Estimated by a model fitted to DFT

Within ML-predicted HSE06, the nearest-neighbour configuration of Sc occupying one Ga site and Ti on the Ga sublattice in zinc-blende GaAs is found to have a complex binding energy for total charge +1 of 0.05 eV.
Within ML-predicted HSE06, the Se_P-Ti_In pair in zinc-blende InP in F-43m is found to have a binding energy (positive if they attract) (between neutral defects) of 0.11 eV.
The Cl_S-Te_S complex in bulk 2H-MoS2 was studied in ML-HSE06, where its fixed-charge binding energy (q = 0) equals -0.02 eV.
Within ML-HSE06, one S atom in place of a host Te atom with the In_Cd substitutional defect as its nearest neighbour in zinc-blende CdTe is found to have a binding energy for E_F pinned at mid-gap of 0.08 eV.
An Ag_Ge substitution next to B on the Ge site in zinc-blende SiGe in F-43m (an ordered alloy) was studied in ML-predicted HSE06, where its fixed-charge binding energy (q = -1) equals 0.2 eV.
Within estimated HSE06, the W-on-Sn substitution and a single Fe interstitial on neighbouring sites in romarchite (SnO) is found to have a pair binding energy at total charge +1 of 0.45 eV.
Within surrogate HSE06, the nearest-neighbour configuration of one Cr atom in an interstitial position and one Cu atom in an interstitial position in tetragonal SrTiO3 in I4/mcm is found to have a binding energy of the neutral pair of 0.26 eV.
Within estimated HSE06, interstitial K and the Cu interstitial side by side in diamond (C) is found to have a binding energy (Fermi level at the conduction band's bottom) of 2.18 eV.
The Nb-on-Si substitution directly beside Be substituting for Si in beta-Si3N4 in P63/m was studied in ML-estimated HSE06, where its pair binding energy (Be_Si(-2) + Nb_Si(-1) → Be_Si–Nb_Si(-3)) equals -0.76 eV.
A Ga atom occupying an O site next to substitutional Mn on the Zr sublattice in monoclinic ZrO2 was studied in surrogate HSE06, where its association energy for Ga_O(+3) + Mn_Zr(0) → Ga_O–Mn_Zr(+3) equals 2.74 eV.
Within surrogate HSE06, a Li_Al substitution paired with a chlorine interstitial in α-Al2O3 is found to have a E_B (neutral) of 4.09 eV.
The 1NN complex of a single B atom replacing Si with an extra Cu atom between lattice sites in sinoite (Si2N2O) was studied in estimated HSE06, where its binding energy (positive if they attract) (between neutral defects) equals 5.37 eV.
Within ML-HSE06, a single Lu atom replacing Hf next to La occupying one Zr site in HfZrO4 in Pc (an ordered alloy) is found to have a binding energy of the neutral pair of 0.78 eV.
Within ML-predicted HSE06, an extra F atom between lattice sites and Be at an interstitial site on neighbouring sites in rhombohedral LaAlO3 in R-3c is found to have an energy released by the reaction Be_i(+2) + F_i(0) → Be_i–F_i(+2) of 0.44 eV.
Interstitial Co and the O_i defect side by side in bixbyite Y2O3 was studied in surrogate HSE06, where its binding energy (attraction positive) for Co_i(0) + O_i(-2) → Co_i–O_i(-2) equals 0.22 eV.
Zn on Si's site next to interstitial Mn in silicon was studied in surrogate HSE06, where its pair binding energy at total charge 0 equals 2.01 eV.
Be in place of one Ga atom paired with an Y_Ga substitution in alpha-GaN was studied in surrogate HSE06, where its binding energy (positive if they attract) (Be_Ga(0) + Y_Ga(0) → Be_Ga–Y_Ga(0)) equals 0.36 eV.
Within estimated HSE06, Y occupying one Si site and interstitial H on neighbouring sites in α-quartz SiO2 is found to have a binding energy (positive if they attract) (between neutral defects) of 5.91 eV.
A nearest-neighbor pair of Ti at a Ga site and Ga in place of one Sb atom in zinc-blende GaSb was studied in estimated HSE06, where its pair binding energy at total charge 0 equals 0.56 eV.
A nearest-neighbor pair of N replacing a C atom and a Bi_C substitution in 4H-SiC in P63mc was studied in ML-HSE06, where its complex binding energy for total charge +2 equals -0.14 eV.
Si at an In site beside Nb substituting for Ga in crystalline InGaZnO4, with Ga and Zn ordered in rows was studied in ML-predicted HSE06, where its stabilization energy of the pair in Nb_Ga(+2) + Si_In(+1) → Nb_Ga–Si_In(+3) equals -0.28 eV.
Within surrogate HSE06, the 1NN complex of I substituting for O with one Mg atom in place of a host In atom in bixbyite In2O3 in Ia-3 is found to have a defect-pair binding energy for I_O(+1) + Mg_In(-1) → I_O–Mg_In(0) of 1.02 eV.
As on the B sublattice and B on the N sublattice on neighbouring sites in bulk hexagonal BN was studied in surrogate HSE06, where its binding energy (positive if they attract) (Fermi level at mid-gap) equals 4.16 eV.
Substitutional Be on the Hf site and Ba occupying one Hf site on neighbouring sites in monoclinic HfO2 was studied in ML-HSE06, where its binding energy (attraction positive) for Ba_Hf(-1) + Be_Hf(-2) → Ba_Hf–Be_Hf(-3) equals 1.46 eV.